Predictions of a model fitted to DFT for materials that may not exist (not first-principles results):

interface of β-Al0.25In0.25Ga1.5O3 with β-Al0.75In0.5Ga0.75O3, strained to β-Al1.5In0.5O3 (−201)
functional: an ML model of a dielectric-dependent hybrid + SOC
remark: this method failed a lab check
ΔE_c (β-Al0.75In0.5Ga0.75O3 relative to β-Al0.25In0.25Ga1.5O3): 0.12 eV

interface of β-Al1.5In0.25Ga0.25O3 with β-(Al0.625Ga0.375)2O3, strained to β-Al0.25Ga1.75O3 (−201)
functional: an ML model of a dielectric-dependent hybrid + SOC
remark: this method failed a lab check
ΔE_c (β-Al1.25Ga0.75O3 relative to β-Al1.5In0.25Ga0.25O3): 0.02 eV

β-Al1.5In0.5O3/β-Al0.25In0.25Ga1.5O3 on β-Al0.25Ga1.75O3(001)
functional: an ML model of a dielectric-dependent hybrid + SOC
remark: this method failed a lab check
ΔE_c (β-Al0.25In0.25Ga1.5O3 relative to β-Al1.5In0.5O3): -0.78 eV

BiLuO3/La0.5Bi0.5In0.5Y0.5O3 on Ba0.5Sr0.5HfO3(001)
functional: an ML model of a dielectric-dependent hybrid + SOC
remark: this method failed a lab check
ΔE_c (La0.5Bi0.5In0.5Y0.5O3 relative to BiLuO3): 0.40 eV

interface of β-(Al0.375Ga0.625)2O3 with β-Al1.5In0.25Ga0.25O3, strained to β-Al0.75In0.5Ga0.75O3 (−201)
functional: an ML model of a dielectric-dependent hybrid + SOC
remark: this method failed a lab check
ΔE_c (β-Al1.5In0.25Ga0.25O3 relative to β-Al0.75Ga1.25O3): 0.45 eV

interface of Sr0.5Pb0.5SnO3 with KTa0.75Sb0.25O3, strained to Sr0.5Pb0.5SnO3 (001)
functional: an ML model of a dielectric-dependent hybrid + SOC
remark: this method failed a lab check
ΔE_c (KTa0.75Sb0.25O3 relative to Sr0.5Pb0.5SnO3): 0.01 eV

interface of PbTiO3 with BiGa0.25Sc0.75O3, strained to SrHfO3 (001)
functional: an ML model of a dielectric-dependent hybrid + SOC
remark: this method failed a lab check
ΔE_c (BiGa0.25Sc0.75O3 relative to PbTiO3): 0.81 eV

NaSbO3/BiYO3 on CaZrO3(001)
functional: an ML model of a dielectric-dependent hybrid + SOC
remark: this method failed a lab check
ΔE_c (BiYO3 relative to NaSbO3): 2.34 eV

NaNbO3/Sr0.5Pb0.5TiO3 on LaScO3(001)
functional: an ML model of a dielectric-dependent hybrid + SOC
remark: this method failed a lab check
ΔE_c (Sr0.5Pb0.5TiO3 relative to NaNbO3): 0.31 eV

interface of La0.5Y0.5LuO3 with CaHfO3, strained to BiScO3 (001)
functional: an ML model of a dielectric-dependent hybrid + SOC
remark: this method failed a lab check
ΔE_c (CaHfO3 relative to La0.5Y0.5LuO3): -0.80 eV

interface of K0.5Ag0.5NbO3 with BaSnO3, strained to PbSnO3 (001)
functional: an ML model of a dielectric-dependent hybrid + SOC
remark: this method failed a lab check
ΔE_c (BaSnO3 relative to K0.5Ag0.5NbO3): -0.13 eV

interface of Ba0.5Sr0.5Zr0.75Ti0.25O3 with BaZrO3, strained to KTaO3 (001)
functional: an ML model of a dielectric-dependent hybrid + SOC
remark: this method failed a lab check
ΔE_c (BaZrO3 relative to Ba0.5Sr0.5Zr0.75Ti0.25O3): 0.61 eV

K0.5Ag0.5NbO3/BiAl0.75Sc0.25O3 on LSAT(001)
functional: an ML model of a dielectric-dependent hybrid + SOC
remark: this method failed a lab check
ΔE_c (BiAl0.75Sc0.25O3 relative to K0.5Ag0.5NbO3): 0.78 eV

interface of β-(Al0.75In0.25)2O3 with β-Al0.75In0.5Ga0.75O3, strained to β-Ga2O3 (010)
functional: an ML model of a dielectric-dependent hybrid + SOC
remark: this method failed a lab check
ΔE_c (β-Al0.75In0.5Ga0.75O3 relative to β-Al1.5In0.5O3): -0.87 eV

interface of β-(Al0.125Ga0.875)2O3 with β-Al1.25In0.25Ga0.5O3, strained to β-Al0.75In0.5Ga0.75O3 (010)
functional: an ML model of a dielectric-dependent hybrid + SOC
remark: this method failed a lab check
ΔE_c (β-Al1.25In0.25Ga0.5O3 relative to β-Al0.25Ga1.75O3): 0.51 eV

SrSnTe3/PbTi0.5Ge0.5O3 on LaScO3(001)
functional: an ML model of a dielectric-dependent hybrid + SOC
remark: this method failed a lab check
ΔE_c (PbTi0.5Ge0.5O3 relative to SrSnTe3): 0.28 eV

interface of β-Al1.25In0.25Ga0.5O3 with β-Al1.5In0.25Ga0.25O3, strained to β-In0.5Ga1.5O3 (−201)
functional: an ML model of a dielectric-dependent hybrid + SOC
remark: this method failed a lab check
ΔE_c (β-Al1.5In0.25Ga0.25O3 relative to β-Al1.25In0.25Ga0.5O3): 0.22 eV

SrZr0.5Hf0.5O3/NaNbO3 on NdGaO3(001)
functional: an ML model of a dielectric-dependent hybrid + SOC
remark: this method failed a lab check
ΔE_c (NaNbO3 relative to SrZr0.5Hf0.5O3): -2.41 eV

KNbO3/PbSnO3 on LaInO3(001)
functional: an ML model of a dielectric-dependent hybrid + SOC
remark: this method failed a lab check
ΔE_c (PbSnO3 relative to KNbO3): 0.51 eV

β-Al0.25In0.5Ga1.25O3/β-Al1.25In0.5Lu0.25O3 on β-Al0.25In0.25Ga1.5O3(−201)
functional: an ML model of a dielectric-dependent hybrid + SOC
remark: this method failed a lab check
ΔE_c (β-Al1.25In0.5Lu0.25O3 relative to β-Al0.25In0.5Ga1.25O3): 0.96 eV

interface of PbSnO3 with Ba0.5Ca0.5Zr0.25Hf0.75O3, strained to NaTaO3 (001)
functional: an ML model of a dielectric-dependent hybrid + SOC
remark: this method failed a lab check
ΔE_c (Ba0.5Ca0.5Zr0.25Hf0.75O3 relative to PbSnO3): 1.77 eV

interface of BiInO3 with NaTa0.5Sb0.5O3, strained to SrHfO3 (001)
functional: an ML model of a dielectric-dependent hybrid + SOC
remark: this method failed a lab check
ΔE_c (NaTa0.5Sb0.5O3 relative to BiInO3): -0.04 eV

interface of β-Al0.5In0.25Ga1.25O3 with β-(Al0.75Ga0.25)2O3, strained to β-Al1.25Ga0.75O3 (001)
functional: an ML model of a dielectric-dependent hybrid + SOC
remark: this method failed a lab check
ΔE_c (β-Al1.5Ga0.5O3 relative to β-Al0.5In0.25Ga1.25O3): 1.27 eV

interface of SrGeO3 with Ba0.5Sr0.5Ti0.25Ge0.75O3, strained to BaTi0.5Ge0.5O3 (001)
functional: an ML model of a dielectric-dependent hybrid + SOC
remark: this method failed a lab check
ΔE_c (Ba0.5Sr0.5Ti0.25Ge0.75O3 relative to SrGeO3): 1.43 eV

interface of CaZrO3 with SrSnO3, strained to LaScO3 (001)
functional: an ML model of a dielectric-dependent hybrid + SOC
remark: this method failed a lab check
ΔE_c (SrSnO3 relative to CaZrO3): -2.07 eV

interface of β-YGaO3 with β-Ga2O3, strained to β-In0.25Ga1.75O3 (010)
functional: an ML model of a dielectric-dependent hybrid + SOC
remark: this method failed a lab check
ΔE_c (β-Ga2O3 relative to β-YGaO3): -1.19 eV

interface of La0.5Y0.5ScO3 with NaNbO3, strained to Y0.5Mg0.5Lu0.5Sc0.5O3 (001)
functional: an ML model of a dielectric-dependent hybrid + SOC
remark: this method failed a lab check
ΔE_c (NaNbO3 relative to La0.5Y0.5ScO3): -3.06 eV

interface of SrZr0.25Hf0.75O3 with KTaO3, strained to LaScO3 (001)
functional: an ML model of a dielectric-dependent hybrid + SOC
remark: this method failed a lab check
ΔE_c (KTaO3 relative to SrZr0.25Hf0.75O3): -2.20 eV

interface of KTaO3 with BaSnO3, strained to KTaO3 (001)
functional: an ML model of a dielectric-dependent hybrid + SOC
remark: this method failed a lab check
ΔE_c (BaSnO3 relative to KTaO3): -0.40 eV

interface of β-(Al0.75Ga0.25)2O3 with β-Al0.75In0.25GaO3, strained to β-Al1.5Ga0.5O3 (−201)
functional: an ML model of a dielectric-dependent hybrid + SOC
remark: this method failed a lab check
ΔE_c (β-Al0.75In0.25GaO3 relative to β-Al1.5Ga0.5O3): -0.84 eV

interface of K0.5Ag0.5TaO3 with K0.5Na0.5SbO3, strained to SrTiO3 (001)
functional: an ML model of a dielectric-dependent hybrid + SOC
remark: this method failed a lab check
ΔE_c (K0.5Na0.5SbO3 relative to K0.5Ag0.5TaO3): -1.90 eV

Ba0.5Pb0.5TiO3/PbSnO3 on LaAl0.75Sc0.25O3(001)
functional: an ML model of a dielectric-dependent hybrid + SOC
remark: this method failed a lab check
ΔE_c (PbSnO3 relative to Ba0.5Pb0.5TiO3): 0.34 eV